Surrogate-model predictions

Q: What does ML-predicted HSE06 give for a P_O-Lu_Hf pair in monoclinic HfO2 (remark: shallow levels aren't counted)?
A: The ε(0/1+) − E_v is 2.66 eV.